ML-r2SCAN gives Mg2Ni4PPt2 (I4/mmm, tetragonal) an average volume per atom of 13.2 Å³/atom.
ML-r2SCAN predicts that Ca2MnRuSn (Fmmm, orthorhombic) has a C_abs/V of a small sphere in water (400–700 nm) of 18.5 μm²/μm³.
ML-r2SCAN+rVV10 predicts that InNb3O (Cmce, orthorhombic) has a density of states at the Fermi level of 0.518 per eV per atom.
ML-r2SCAN gives Ga2Mo2Rh (Immm, orthorhombic) a R(633 nm) of 56.8 %.
ML-r2SCAN gives B8Hf5Sn2 (P-3m1, trigonal) a ρλ product along the least favorable axis of 55 ×10⁻¹⁶ Ω m².
ML-r2SCAN gives CaHfGe2O7 (C2) a mean longitudinal optical phonon energy of 56.8 meV.
ML-r2SCAN shifted to the HSE06 gap predicts that Si2Hg12Ge3S5O18 (C2/c) has a direct absorption onset at α = 1 μm⁻¹ of 3.15 eV.
ML-r2SCAN+rVV10 predicts that IrPt2S6 (Cmcm, orthorhombic) has a width of the energy range where the principal components of Re ε differ in sign of 0.002 eV.
ML-r2SCAN predicts that As2RaSrZn2 (P-3m1, trigonal) has an imaginary part of the dielectric function at 633 nm of 7.4.
ML-r2SCAN + SOC predicts that Na2TlFeO4 (I-42m) has a magnitude of the conduction-band spin splitting of 0.0 meV.
ML-r2SCAN gives AcMg5 (P1, triclinic) an interband ε2 at 1.5 eV of 31.8.
ML-r2SCAN predicts that B2CoMgRu (I-4m2, tetragonal) has a C_abs/V of a small sphere in water (700–1350 nm) of 6.33 μm²/μm³.